Output of a DFT surrogate for real and hypothetical materials (not calculations)

Calculations on the interface of Hg0.125Mg0.875S0.5625Te0.4375 with AlxGa1−xSb (x = 0.0625), pseudomorphic on GaSb(110) with ML-HSE06+SOC (remark: this method failed a lab check) yield a CBM of Al0.0625Ga0.9375Sb relative to Hg0.125Mg0.875S0.5625Te0.4375 of 0.03 eV.
Calculations on La9Te4As3Se2 (C2/m) with ML-r²SCAN+rVV10 yield an estimated electronic band gap of 0.00 eV.
With ML-r²SCAN+U, we obtain for triclinic Fe3Na5As2O10 (P1, No. 1) (at a temperature of 300 K) a lattice thermal conductivity without isotope scattering of 2.25 W/m·K.
With ML-r²SCAN+rVV10 with HSE06 band edges, we obtain for the SiO2(101) (α-cristobalite type)–NiAl(110) interface an electron barrier height of 3.93 eV.
Calculations on the (100) face of monoclinic MoRh5S8 (P2, No. 3) with an ML model of the study of adsorption in HSE06 (starting from r²SCAN's structures) yield an E_ads(H) from HSE06 of -0.51 eV.
Calculations on the point defect F_S in rhombohedral zirconium disulphide (R-3m, No. 166) with ML-HSE06 (remark: further charges may be stable) yield a (0/+) donor level above the valence band of 1.63 eV.
With ML-r2SCAN, we obtain for orthorhombic GaCu14Si (Amm2, No. 38) a formation energy from the elements of -0.02 eV/atom.
With ML-r²SCAN+rVV10 with HSE06 band edges, we obtain for the point defect Ge_As in monoclinic arsenious sulfide (P2_1/c, No. 14) (at the chemical potential limit most favorable to the defect) (remark: further charges may be stable) a formation energy for EF in the middle of the band gap of 0.91 eV.